Q: What does ML-DFT (r2SCAN) give for a (100)-oriented surface of monoclinic ZnBe2H6 [C2/c]?
A: The ionization potential is 6.8 eV.

Task: estimate the ML-DFT (r2SCAN) result for a (100)-oriented surface of cubic zinc peroxide [Pa-3].
Answer: ionization potential 5.4 eV

Q: What does ML-DFT (r2SCAN) give for a (110)-oriented surface of tetragonal O2As [I4/mmm]?
A: The ionization potential is 6.9 eV.

Q: What does ML-DFT (r2SCAN) give for the (11-1) surface of In2S3 [C2/m]?
A: The ionization potential is 6.6 eV.